Machine-learning estimates, not calculations

cubic carbon (space group Fd-3m), interstitial beryllium (Be_i) diffusion, diamond-cubic, q = +2 / surrogate DFT-HSE06 / migration barrier: 1.29 eV
cubic copper(I) oxide (space group Pn-3m), interstitial tellurium (Te_i) diffusion, cuprite, q = +2 / ML-DFT-r2SCAN / migration barrier: 0.85 eV
CuAu-I ordered As2GaIn, titanium-iron pair (Ti_In–Fe_Ga), alloy with ordered site occupancy / ML-predicted DFT-HSE06 / Eb ((Fe_Ga-Ti_In)^1+ formed from Fe_Ga^0 + Ti_In^1+, isolated defects minus complex): 0.09 eV
wurtzite AlN (space group P63mc), Cd on Al's site next to Sn on Al's site / ML-DFT-HSE06 / Eb ((Cd_Al-Sn_Al)^1+ formed from Cd_Al^0 + Sn_Al^1+, isolated defects minus complex): 0.09 eV
rock salt magnesium oxide, carbon-iron pair (C_i–Fe_Mg) / ML-predicted DFT-HSE06 / Eb ((Fe_Mg-C_i)^5+ formed from Fe_Mg^1+ + C_i^4+, isolated defects minus complex): -1.95 eV
beta-Ga2O3 (space group C2/m), Al on Ga's site next to Se on O's site / ML-predicted DFT-HSE06 / Eb (EF = Ev + Eg/2, isolated defects minus complex): -0.14 eV
HfSiO4 (space group I41/amd), Ag on Hf's site next to interstitial H / estimated DFT-HSE06 / Eb (n-type limit, EF = Ec, isolated defects minus complex): -0.76 eV
cubic silicon (space group Fd-3m), carbon–vacancy pair moving on the silicon sublattice, diamond-cubic, q = +1 / ML-estimated DFT-r2SCAN / migration barrier: 2.73 eV
zinc blende gallium antimonide, carbon-niobium pair (C_i–Nb_Ga) / ML-estimated DFT-HSE06 (remark: shallow levels aren't counted) / (0/2−) CTL above the VBM: 0.69 eV
CaF2 (space group Fm-3m), Ge on Ca's site next to a vacancy of Ca / ML-DFT-HSE06 (remark: shallow levels aren't counted) / (1+/0) CTL above the VBM: 1.23 eV
cubic zinc selenide (space group F-43m), carbon–vacancy pair moving on the selenium sublattice, zinc-blende, q = 0 / estimated DFT-r2SCAN / migration barrier: 2.03 eV
trigonal silica (space group P3_221), interstitial hydrogen (H_i) diffusion, α-quartz, q = -1 / surrogate DFT-HSE06 / migration barrier: 0.74 eV
beta-silicon nitride, vanadium interstitial defect next to titanium incorporated on the silicon sublattice / ML-DFT-HSE06 (remark: shallow levels aren't counted) / (1+/0) CTL above the VBM: 2.93 eV
α-gallium nitride, tellurium-copper pair (Te_N–Cu_Ga) / ML-predicted DFT-HSE06 / Eb ((Cu_Ga-Te_N)^2+ formed from Cu_Ga^0 + Te_N^2+, isolated defects minus complex): 2.14 eV
c-indium(III) oxide, tungsten-phosphorus pair (W_In–P_O) / ML-estimated DFT-HSE06 / Eb ((P_O-W_In)^8+ formed from P_O^5+ + W_In^3+, isolated defects minus complex): -3.75 eV
diamond-cubic Ge (space group Fd-3m), P on Ge's site next to interstitial N / ML-estimated DFT-HSE06 (remark: shallow levels aren't counted) / (1+/0) CTL above the VBM: 0.05 eV
rutile titanium dioxide (space group P4_2/mnm), chlorine-germanium pair (Cl_i–Ge_Ti) / ML-predicted DFT-HSE06 / Eb ((Ge_Ti-Cl_i)^1- formed from Ge_Ti^0 + Cl_i^1-, isolated defects minus complex): 0.07 eV
zinc-blende InP (space group F-43m), C on P's site next to Si on P's site / ML-estimated DFT-HSE06 / Eb (neutral defects, isolated defects minus complex): 0.57 eV
cubic zinc telluride (space group F-43m), arsenic–vacancy pair moving on the zinc sublattice, zinc-blende, q = +1 / ML-DFT-r2SCAN / migration barrier: 1.93 eV
TaN (space group P-6m2), P migration by the vacancy mechanism, WC-type, on Ta's site, paired with a vacancy of Ta / ML-predicted DFT-r2SCAN / migration barrier: 3.33 eV
zinc-blende SiGe (space group F-43m), As on Ge's site next to a vacancy of Si, an ordered alloy / estimated DFT-HSE06 (remark: shallow levels aren't counted) / (2−/3−) CTL above the VBM: 1.09 eV
monoclinic zirconium dioxide (space group P2_1/c), sulfur-hafnium pair (S_O–Hf_Zr) / ML-estimated DFT-HSE06 / Eb ((Hf_Zr-S_O)^0 formed from Hf_Zr^0 + S_O^0, isolated defects minus complex): -0.03 eV
orthorhombic disilicon dinitride oxide (space group Cmc2_1), hydrogen-tantalum pair (H_i–Ta_Si) / surrogate DFT-HSE06 (remark: shallow levels aren't counted) / (0/1−) CTL above the VBM: 5.54 eV
zinc-blende ZnS, boron-for-zinc substitution paired with hydrogen in an interstitial position / ML-estimated DFT-HSE06 (remark: shallow levels aren't counted) / (2+/0) CTL above the VBM: 1.48 eV
sapphire (aluminum oxide), hydrogen-beryllium pair (H_i–Be_i) / ML-estimated DFT-HSE06 / Eb ((Be_i-H_i)^1- formed from Be_i^0 + H_i^1-, isolated defects minus complex): 0.58 eV
HfO2 (space group Pca21), C on Hf's site next to Sn on Hf's site / ML-estimated DFT-HSE06 / Eb ((C_Hf-Sn_Hf)^0 formed from C_Hf^0 + Sn_Hf^0, isolated defects minus complex): 0.54 eV
sphalerite-type cadmium telluride, calcium-bromine pair (Ca_Cd–Br_Te) / estimated DFT-HSE06 / Eb (n-type limit, EF = Ec, isolated defects minus complex): 0.28 eV
La2O3 (space group P-3m1), Br migration by the interstitial mechanism, hexagonal, charge +1 / ML-estimated DFT-r2SCAN / migration barrier: 1.12 eV
monoclinic IGZO (space group P2/m), zirconium-magnesium pair (Zr_Ga–Mg_In), alloy with ordered site occupancy / estimated DFT-HSE06 (remark: shallow levels aren't counted) / (1+/0) CTL below the CBM: 2.81 eV
c-boron nitride, iron-carbon pair (Fe_B–C_N) / ML-predicted DFT-HSE06 / Eb ((C_N-Fe_B)^0 formed from C_N^0 + Fe_B^0, isolated defects minus complex): 1.55 eV
4H-SiC (space group P63mc), Cl on C's site next to S on Si's site / ML-DFT-HSE06 (remark: shallow levels aren't counted) / (3+/2+) CTL above the VBM: 1.64 eV
wurtzite ZnO (space group P63mc), C on Zn's site next to interstitial Cu / ML-estimated DFT-HSE06 (remark: shallow levels aren't counted) / (1+/0) CTL above the VBM: 2.48 eV